Estimates for ideal, clean interfaces

According to ML-r²SCAN+rVV10, Pm-3m ScPt(110) on Pnma YScO3(001) (remark: this method failed a lab check: work of separation) has an interfacial work of separation of 2.3 J/m². According to ML-r²SCAN+rVV10, a film of tetragonal AgAuF₄(100) on tetragonal BaMoO₄(001) has an interfacial work of separation of 0.6 J/m². At the ML-r²SCAN+rVV10 level, Cmcm TaB(010) on Fm-3m HgF2(111) (remark: this method failed a lab check: work of separation) shows an interfacial work of separation of 4.1 J/m². At the ML-r²SCAN+rVV10 level, a film of cubic AcH₂(111) on D03 LaMg₃(100) shows an interfacial work of separation of 1.2 J/m². According to ML-r²SCAN+rVV10, a film of orthorhombic Mo₂C(101) on orthorhombic BaAg₂(011) has an interfacial work of separation of 2 J/m². At the ML-r²SCAN+rVV10 level, a film of cubic FeSi(110) on trigonal BeF₂(10-11) shows an interfacial work of separation of 0.6 J/m². At the ML-r²SCAN+rVV10 level, a film of face-centered cubic Pd(100) on cubic Cs₂SnCl₆(100) (remark: this method failed a lab check: work of separation) shows an interfacial work of separation of 0.4 J/m². At the ML-r²SCAN+rVV10 level, F-43m BP(111)A on R-3m B6As(0001) shows an interfacial work of separation of 4.2 J/m². At the ML-r²SCAN+rVV10 level, a film of rhombohedral Ni₃C(01-12) on CaCu5-type ThIr₅(11-21) shows an interfacial work of separation of 4.5 J/m². At the ML-r²SCAN+rVV10 level, a film of tetragonal TiAl(101) on rhombohedral Sb₂TeSe₂(0001) (remark: this method failed a lab check: work of separation) shows an interfacial work of separation of 1 J/m². According to ML-r²SCAN+rVV10, a film of orthorhombic PdSi(011) on α-Ti₂Se(010) has an interfacial work of separation of 2.9 J/m². At the ML-r²SCAN+rVV10 level, a film of full-Heusler Co₂FeSi(100) on rhombohedral Ti₈C₅(01-12) shows an interfacial work of separation of 4.3 J/m². According to ML-r²SCAN+rVV10, a film of orthorhombic Nb₂C(100) on tetragonal NiF₂(110) (remark: this method failed a lab check: work of separation) has an interfacial work of separation of 1.6 J/m². According to ML-r²SCAN+rVV10, a film of face-centered cubic Pt(111) on α-Co₂Si(001) has an interfacial work of separation of 4.4 J/m². According to ML-r²SCAN+rVV10, Li(110) on Zr-terminated SrZrO₃(101) (remark: this method failed a lab check: a work of adhesion's change between two substrates) has an interfacial work of separation of 1.1 J/m². According to ML-r²SCAN+rVV10, Fm-3m YB12(100) on R-3m Bi3Se4(0001) has an interfacial work of separation of 1.3 J/m². According to ML-r²SCAN+rVV10, a film of cubic SrF₂(110) on cubic YN(100) has an interfacial work of separation of 0.6 J/m². According to ML-r²SCAN+rVV10, C2/m MgV2O6(10-1) on I4/mmm Li2CN2(100) has an interfacial work of separation of 1 J/m². At the ML-r²SCAN+rVV10 level, a film of orthorhombic Ir₃Si₄(100) on rhombohedral MoB₂(10-11) shows an interfacial work of separation of 3.9 J/m². At the ML-r²SCAN+rVV10 level, a film of pyrite-type PdAs₂(111) on face-centered cubic Al(111) shows an interfacial work of separation of 2.2 J/m². According to ML-r²SCAN+rVV10, a film of tetragonal Hf₅Te₄(100) on cubic SrO(100) (remark: this method failed a lab check: work of separation) has an interfacial work of separation of 0.3 J/m². At the ML-r²SCAN+rVV10 level, CuAu(101) on HfO2(−111) (baddeleyite structure) (remark: this method failed a lab check: a work of adhesion's change between two substrates) shows an interfacial work of separation of 0.9 J/m². According to ML-r²SCAN+rVV10, C2 Ni5Ge3(100) on F-43m ZrCoBi(110) (remark: this method failed a lab check: work of separation) has an interfacial work of separation of 2.8 J/m². At the ML-r²SCAN+rVV10 level, P-6m2 LiPd(10-10) on Cmcm VB(111) shows an interfacial work of separation of 3.4 J/m².